Estimates for ideal, clean interfaces

| crystal | method | remark | interfacial work of separation [J m⁻²] |
|---|---|---|---|
| Fm3̄m TaC(100) on Cmcm SrSn(111) | ML-estimated r2SCAN+rVV10 | - | 1.11 |
| I4̄2m V₃S(100) on Fm3̄m Al(110) | ML-estimated r2SCAN+rVV10 | - | 3 |
| Pm-3m SrZrO3(110) on C2/m Ga2O3(100) | ML-estimated r2SCAN+rVV10 | - | 1.12 |
| Pm3̄m Ni₃Ge(100) on Fm3̄m SrCl₂(111) | ML-estimated r2SCAN+rVV10 | this method failed a lab check: work of separation | 0.86 |
| R3̄ BaSnF₆(101̄0) on Pca2₁ ZrO₂(100) | ML-estimated r2SCAN+rVV10 | - | 1.24 |
| Pm-3m PdCu3(111) on C2/m Ga4GeO8(20-1) | ML-estimated r2SCAN+rVV10 | this method failed a lab check: work of separation | 0.75 |
| Pm3̄m FeNi₃(110) on Cmc2₁ MoP₂(111) | ML-estimated r2SCAN+rVV10 | - | 3.85 |
| I4̄2m V₃S(101) on Im3̄m W(110) | ML-estimated r2SCAN+rVV10 | - | 4.57 |